Estimates for ideal, clean interfaces

Crystal	Theory	Remark	Result
Ta2Se(001) on top of dysprosium(10-11)	ML-r2SCAN+rVV10	-	work of separation per unit area 1.62 J/m²
osmium(0001) coating on rock salt-structured scandium nitride (001)	ML-r2SCAN+rVV10	this method failed its lab check	interface separation energy 2.22 J/m²
LiGa(111) on top of SrSn(010)	ML-r2SCAN+rVV10	-	work of separation per unit area 0.82 J/m²
tantalum carbide (100) on top of Sr2Nb5O9(001)	ML-r2SCAN+rVV10	-	work of separation per unit area 1.26 J/m²